Estimated by a model fitted to DFT

Q: What does ML-estimated HSE06 give for the N_i defect adjacent to an interstitial Li atom in monoclinic HfO2 [P21/c] (remark: shallow levels aren't counted)?
A: The energy of the +2/0 transition below the conduction band bottom is 3.45 eV.

Q: What does estimated HSE06 give for Li replacing a Sc atom next to a Mo atom occupying a Sc site in cubic Sc2O3 [Ia-3] (remark: shallow levels aren't counted)?
A: The -2/-3 level below the conduction band minimum is 0.13 eV.

Task: estimate the ML-estimated HSE06 result for S atom at an interstitial site in the 0 charge state in GaSb (zinc-blende).
Answer: migration energy 0.94 eV

Task: estimate the ML-estimated HSE06 result for the Sr_Zr-Co_i pair in monoclinic ZrO2 [P21/c].
Answer: binding energy for all-neutral constituents 5.24 eV

Q: What does surrogate HSE06 give for the nearest-neighbour configuration of substitutional I on the N site and an interstitial Co atom in wurtzite GaN (remark: shallow levels aren't counted)?
A: The transition level above valence band (+4/+3) is 0.57 eV.

Task: estimate the surrogate HSE06 result for one Mo atom in place of a host Ga atom adjacent to one F atom in place of a host O atom in monoclinic Ga2O3.
Answer: binding energy for F_O(+1) + Mo_Ga(+2) → F_O–Mo_Ga(+3) -0.94 eV

Task: estimate the ML-estimated HSE06 result for the F_O-N_O complex in wurtzite ZnO [P63mc] (remark: shallow levels aren't counted).
Answer: position of the +4/+1 level above the VBM 0.04 eV

Task: estimate the ML-HSE06 result for the Sr_Al substitutional defect as a nearest neighbour of Ta substituting for Al in wurtzite AlN.
Answer: binding energy (positive if they attract) (Fermi level at the conduction band's bottom) 0.03 eV

Q: What does surrogate HSE06 give for interstitial Ni next to the Ga-on-Si substitution in 4H-SiC (remark: shallow levels aren't counted)?
A: The transition level for 0/-1 relative to the VBM is 1.71 eV.

Q: What does ML-HSE06 give for the Sn_Al-Cu_i pair in alpha-Al2O3 [R-3c] (remark: shallow levels aren't counted)?
A: The transition level above valence band (+3/+2) is 2.14 eV.

Q: What does surrogate HSE06 give for substitutional silicon on the lanthanum sublattice beside boron on the lanthanum site in hexagonal La2O3 [P-3m1]?
A: The binding energy (positive if they attract) (B_La(+2) + Si_La(+1) → B_La–Si_La(+3)) is 0.67 eV.

Q: What does ML-estimated HSE06 give for the Hf monovacancy adjacent to the Sr_Si substitutional defect in HfSiO4 [I41/amd] (remark: shallow levels aren't counted)?
A: The ε(-5/-6) referenced to the valence band edge is 3.83 eV.

Q: What does estimated HSE06 give for Ag on Si's site next to a vacancy of Si in silicon (remark: shallow levels aren't counted)?
A: The transition level above valence band (+1/0) is 0.14 eV.

Q: What does ML-predicted HSE06 give for the germanium vacancy beside barium substituting for germanium in alpha-quartz GeO2 [P3121]?
A: The Fermi-level-dependent binding energy at the host's own trapped hole's level is 3.5 eV.

Q: What does estimated HSE06 give for Pt in interstitial configuration carrying total charge +2 in fluorite CaF2?
A: The migration barrier is 2.19 eV.

Task: estimate the estimated HSE06 result for interstitial C next to interstitial H in rock-salt MgO.
Answer: neutral binding energy 3.14 eV

Task: estimate the estimated HSE06 result for a complex of In in place of one Zn atom and interstitial N in zinc-blende ZnSe.
Answer: fixed-charge binding energy for In_Zn(+1) + N_i(0) → In_Zn–N_i(+1) 0.17 eV

Task: estimate the ML-HSE06 result for Nb at a site normally held by W immediately neighbouring an interstitial Be atom in bulk 2H-WSe2.
Answer: binding energy with the Fermi level at the conduction band's bottom 0.24 eV

Q: What does ML-predicted HSE06 give for one Cr atom in an interstitial position and Cu at an interstitial site on neighbouring sites in diamond-cubic Ge [Fd-3m]?
A: The pair binding energy (Cr_i(0) + Cu_i(+1) → Cr_i–Cu_i(+1)) is 0.49 eV.

Q: What does ML-HSE06 give for a Sn atom occupying an In site beside As in place of one In atom in bixbyite In2O3 [Ia-3]?
A: The binding energy associated with As_In(0) + Sn_In(+1) → As_In–Sn_In(+1) is 0.08 eV.

Task: estimate the ML-predicted HSE06 result for the Na_In-Zr_Ga complex in CuAu-type InGaAs2 (an ordered alloy).
Answer: binding energy of the neutral pair 1 eV

Task: estimate the ML-predicted HSE06 result for the nearest-neighbour configuration of substitutional Be on the B site and one Na atom in an interstitial position in bulk hexagonal BN.
Answer: pair binding energy for a Fermi level at mid-gap 1.6 eV

Q: What does ML-estimated HSE06 give for C on O's site next to interstitial Be in rutile SnO2 [P42/mnm] (remark: shallow levels aren't counted)?
A: The ε(+8/+6) measured down from the conduction band edge is 2.09 eV.

Task: estimate the estimated HSE06 result for the As-on-In substitution next to one Cr atom in an interstitial position in zinc-blende InP (remark: shallow levels aren't counted).
Answer: location of ε(+1/0) above the valence band edge 1.06 eV